formula	symmetry	case	method	remark	result
monoclinic V2SnO7	No. 15	(100) surface plane	ML-r²SCAN	-	specific surface energy 0.58 J/m²
orthorhombic Ag3MgHoGeS6	No. 31	Mg-on-Ge antisite defect	ML-r2SCAN with HSE06 band edges	further charges may be stable; 4f levels left out	(-/0) CTL above the VBM 0.40 eV
orthorhombic Rh2SrGe	No. 63	-	ML-r²SCAN	-	bulk modulus B 104 GPa
tetragonal SnPbPt2Th2	No. 115	-	ML-r2SCAN+rVV10	-	shear modulus of elasticity 46.5 GPa
monoclinic SnZnRbCl5	No. 15	-	ML-r2SCAN+rVV10	without LO-TO splitting	top zone-centre optical mode 296 cm^-1
orthorhombic Zr2SiO6	No. 60	-	ML-r2SCANh	-	static relative permittivity 19.2
triclinic Al2BeRa4Si3O14	No. 2	-	ML-r²SCAN	-	effective mass of electrons 0.42 m_0
orthorhombic ZrHPO4F2	No. 28	-	ML-r2SCAN+rVV10	-	shear modulus of elasticity 25.1 GPa